Predictions of a model fitted to DFT for real and hypothetical materials (not calculations).

* rhombohedral NbBa2InO6 [R-3, no. 148]: ML-HSE06 hybrid DFT predicted energy band gap 5.21 eV
* monoclinic PaNiCa2O6 [C2/m, no. 12]: ML-HSE06 hybrid DFT predicted energy band gap 2.17 eV
* Mg2AlIn3Si2O12 [P4/nmm]: ML-G0W0 with spin-orbit coupling predicted energy band gap 5.07 eV
* Cu8Ti15CrO40 [P1]: ML-HSE06 hybrid DFT predicted energy band gap 2.28 eV
* Cs2Hf3B8H4S9O12 [P1]: ML-HSE06 hybrid DFT predicted energy band gap 3.42 eV
* monoclinic Pd2NiK3O6 [C2/m, no. 12]: ML-HSE06 hybrid DFT predicted energy band gap 0.67 eV
* orthorhombic ZrSr7N6 [Pbcn, no. 60]: ML-HSE06 hybrid DFT predicted energy band gap 2.14 eV
* CuPtSbS2 [Pnma]: ML-HSE06 hybrid DFT predicted energy band gap 0.75 eV